Estimated by a model fitted to DFT

formula	theory	remark	work of separation [J/m²]
Co2Al9(001) (P2_1/c)/NdSF(001) (P4/nmm)	surrogate r2SCAN+rVV10	this method failed a lab check: work of separation	1.3